Neural-network predictions for real and hypothetical materials (not calculations).

Crystal & Symmetry & Functional & Remark & Result \\
\hline
tetragonal InGaAs$_{2}$ (112) [zincblende (110)] with a cubic AuZn (110) overlayer & - & ML-r2SCAN+rVV10 with HSE06 band edges & this method failed a lab check & p-SBH 0.5 eV \\
Nb$_{2}$Pd$_{4}$CoAl$_{3}$ & P$\bar{4}$m2 & ML-DFT-r2SCAN & - & mass density 8.3 g/cc \\
NaCoH$_{3}$ & P6$_{3}$/mmc & ML-DFT-r2SCAN & - & abs(P(E$_{F}$)) 0 % \\
Mg$_{3}$CdP$_{8}$ & C222 & ML-r2SCAN+rVV10 & - & tensile modulus 74 GPa \\
Ti5Fe6B10Rh4 & R-3m & ML-DFT-r2SCAN & - & log-log slope of magnetic moment versus volume 2.6 \\
CeHfN2Te & Pmmm & ML-DFT-r2SCAN & - & mass density 8.0 g/cc \\
glassy tin zinc silicon oxide (Zn/(Sn+Zn+Si) = 0.18, Si/(Sn+Zn+Si) = 0.09) & - & ML-r2SCAN+rVV10 & a learned potential made the glass & average coordination number of the cations 5.5 \\
Ba$_{2}$MgSe$_{2}$F$_{2}$ & P$\bar{4}$m2 & ML-r2SCAN+rVV10 and r2SCAN & - & largest shear piezoelectric strain coefficient 3.0 pC/N \\
TiZr$_{8}$ & I4/mmm & ML-DFT-r2SCAN & - & Fermi-level density of states 1.5 per eV per atom \\
Cu$_{2}$Zr$_{3}$Sb$_{4}$ & P$\bar{4}$m2 & ML-r2SCAN+rVV10 & - & magnetic energy difference ΔE = E$_{other}$ − E$_{FM}$ (lowest-energy other order) 2 meV per magnetic atom \\
Mg2TeSe & P3m1 & ML-r2SCAN+rVV10 shifted to the HSE06 gap & - & birefringence (λ = 589 nm) 0.024 \\
Sc$_{3}$P$_{2}$S & P$\bar{3}$m1 & ML-DFT-r2SCAN & - & reflectivity at the dip 26 % \\